Compound	Space group	System	Method	Remark	Result
ordered Te$_{6}$RhI$_{1.5}$Cl$_{1.5}$	R$\bar{3}$c	-	ML-r²SCAN+rVV10	-	electron band mass 0.74 m_0
RuGa on Ga2AsP(001)	-	-	ML-r²SCAN	-	interface energy 0.84 J/m2
LiAgAu$_{2}$Ti$_{2}$O$_{6}$	Cmcm	-	ML-r²SCAN	-	high-frequency dielectric constant ε$_{∞}$ (r2SCAN) 8.0
1L HfS$_{2}$ on an As(01$\bar{1}$2) electrode	-	-	ML-r²SCAN+rVV10	-	energy per unit area to separate the interface into unrelaxed slabs 0.34 J/m2
melt-quenched amorphous ZnYPbO$_{x}$ (Zn:Y:Pb = 48:28:24)	-	-	ML-r²SCAN+rVV10	a learned potential made the glass	ΔE$_{f}$ -2.23 eV atom⁻¹
ErCuSb2	P4/nmm	-	ML-r²SCAN	4f levels left out	predicted E$_{g}$ 0.00 eV
K$_{4}$Os$_{2}$OBr$_{10}$	I4/mmm	H$_{\mathrm{i}}$ defect, under the most favorable growth conditions for the defect	ML-r²SCAN+rVV10 with HSE06 band edges	further charges may be stable	E$_{form}$ (E$_{F}$ at midgap) 0.94 eV
MnFePd$_{6}$Pt$_{4}$(012) surface	P2$_{1}$/m	-	an ML model of the study of adsorption in HSE06+D4 (starting from r²SCAN's structures)	-	HSE06-D4 adsorption energy of CO -2.12 eV
K2Be5As4	Cmcm	at 300 K	ML-r²SCAN	-	lattice thermal conductivity κ$_{l}$ in the absence of isotopic disorder 5.2 W/(m·K)
monolayer α-In2Se3 (tetrahedral In down) on Zr(0001)	-	-	ML-r²SCAN+rVV10	-	energy per unit area to separate the interface into unrelaxed slabs 5.83 J/m2
amorphous Sb6Te70S24	-	-	ML-r²SCAN with HSE06's shift	a learned potential made the glass; this method failed a lab check	predicted E$_{g}$ (Tauc) 0.56 eV
Y2Fe3Si	P63/mmc	(20-21) surface	ML-r²SCAN	-	work function Φ 3.25 eV
BaSrAg2S2F2	P4mm	neutral Ag vacancy, Ag-rich	ML-r²SCAN	-	defect formation energy 0.77 eV
NaLi$_{2}$PO$_{4}$	Pnma	O$_{\mathrm{i}}$ defect, under the most favorable growth conditions for the defect	ML-r²SCAN with HSE06 band edges	further charges may be stable	E$_{form}$ (E$_{F}$ at midgap) 3.01 eV
InGaP$_{2}$(110) with a Ti$_{2}$Cu$_{3}$ overlayer	-	-	ML-r²SCAN with HSE06 band edges	this method failed a lab check	φ$_{Bn}$ 0.76 eV
YAg$_{2}$Si$_{3}$	P6/mmm	-	ML-r²SCAN	-	plasma frequency ω$_{p}$ 4.07 eV